Surrogate-model predictions

[ML-predicted HSE06 hybrid DFT] alpha-Ge, pair made of a Ti substitutional and H at an interstitial site (Ti_Ge–H_i): E_bind (energy released on pairing) for Ti_Ge[0] + H_i[−1] → (Ti_Ge–H_i)[−1] = 0.51 eV
[ML-predicted HSE06 hybrid DFT] diamond cubic Si, pair made of Cl at an interstitial site and Cu at an interstitial site (Cl_i–Cu_i): E_bind (energy released on pairing) for Cl_i[0] + Cu_i[0] → (Cl_i–Cu_i)[0] = 0.88 eV